Surrogate-model predictions

We ran surrogate r²SCAN+rVV10 on K (111) (Im-3m)/CaF2 (111) (Fm-3m) (remark: this method failed a lab check: work of separation) and found that its work of separation W_sep is 0.34 J m-2.

When ZnGa2Se4 (100) (I-4)/ZnGeN2 (010) (Pna21) is calculated with surrogate r²SCAN+rVV10, the work of separation W_sep is 0.44 J m-2.

We ran surrogate r²SCAN+rVV10 on Ta2AlC (0001) (P63/mmc)/Ni2B (110) (I4/mcm) and found that its work of separation W_sep is 5.37 J m-2.

When PdCu3 (100) (Pm-3m)/ZrRu (100) (Pm-3m) is calculated with surrogate r²SCAN+rVV10, the work of separation W_sep is 3.96 J m-2.

When ScGe2 (010) (Cmcm)/Pd3Te2 (010) (Cmcm) is calculated with surrogate r²SCAN+rVV10, the work of separation W_sep is 2.61 J m-2.

We ran surrogate r²SCAN+rVV10 on Im-3m W(110) on P63/mmc Er(10-11) and found that its work of separation W_sep is 3.63 J m-2.

We ran surrogate r²SCAN+rVV10 on ScNi2 (100) (Fd-3m)/Nb3Pt (100) (Pm-3n) and found that its work of separation W_sep is 4.19 J m-2.

When Cmce Ga(111) on Fm-3m Pt(111) is calculated with surrogate r²SCAN+rVV10, the work of separation W_sep is 3.75 J m-2.

We ran surrogate r²SCAN+rVV10 on ZrB12 (110) (Fm-3m)/GdGaO3 (100) (Pnma) (remark: this method failed a lab check: work of separation) and found that its work of separation W_sep is 2.32 J m-2.

We ran surrogate r²SCAN+rVV10 on an Ag (111)/MoSi2 (101) stack (remark: this method has passed no lab check, and failed one on pairs that react) and found that its work of separation W_sep is 2.32 J m-2.

When TiGe2 (010) (Fddd)/LiTl (111) (Pm-3m) is calculated with surrogate r²SCAN+rVV10, the work of separation W_sep is 1.61 J m-2.

When Ta2Si (112) (I4/mcm)/LaNi2 (111) (Fd-3m) is calculated with surrogate r²SCAN+rVV10, the work of separation W_sep is 3.36 J m-2.

When Cmcm TiSi2(021) on Pm-3m ZrRu(100) is calculated with surrogate r²SCAN+rVV10, the work of separation W_sep is 4.71 J m-2.

When FeSe2 (101) (Pnnm)/Rb2PtS2 (011) (Immm) is calculated with surrogate r²SCAN+rVV10, the work of separation W_sep is 0.43 J m-2.

When Fm-3m GdSb(100) on Fm-3m Co2FeAl(100) is calculated with surrogate r²SCAN+rVV10, the work of separation W_sep is 2.64 J m-2.

We ran surrogate r²SCAN+rVV10 on LuMg (100) (Pm-3m)/ZrSiSe (001) (P4/nmm) and found that its work of separation W_sep is 2.17 J m-2.